Values estimated by a neural network for real and hypothetical materials (not calculations)

orthorhombic Li2Sr3Sn2 (space group Immm) | ML-DFT (PBEsol) | formation energy: -0.52 eV per atom